# Surrogate-model predictions (not calculations)

ML-r²SCAN gives hexagonal NiSmSn in P-62m, hexagonal a mean sound speed of 2.7 km/s. ML-r²SCAN gives hexagonal NiSc9W4 in P63/mmc, hexagonal a mean sound speed of 2.7 km/s. ML-r²SCAN gives Y6CrNb2S14 in R3m a mean sound speed of 3.3 km/s. ML-r²SCAN predicts that monoclinic BaGeZn in P21, monoclinic has a mean sound speed of 2.5 km/s. ML-r²SCAN gives tetragonal CaCr2 in I4/mmm, tetragonal a mean sound speed of 3.2 km/s. ML-r²SCAN predicts that cubic Ag3CrFO4 in P-43m, cubic has a mean sound speed of 1.3 km/s. ML-r²SCAN predicts that cubic AuBiPd in F-43m, cubic has a mean sound speed of 1.2 km/s. ML-r²SCAN predicts that cubic Ba2Ca2F17Ni6P in Pm-3m, cubic has a mean sound speed of 3.3 km/s. ML-r²SCAN predicts that V2RuIr in Cmcm has a mean sound speed of 3.5 km/s. ML-r²SCAN predicts that hexagonal AuB2InTi4 in P-6m2, hexagonal has a mean sound speed of 3.5 km/s. ML-r²SCAN predicts that cubic Ga3Zr4 in Fm-3m, cubic has a mean sound speed of 3.3 km/s. ML-r²SCAN gives tetragonal CaGa6La in P4/mmm, tetragonal a mean sound speed of 2.7 km/s.